Output of a DFT surrogate (not calculations).

We ran ML-r2SCAN on CaHfTiFeCo in P3m1, no. 156 and found that its interband contribution to ε_2 at 0.75 eV is 32.6.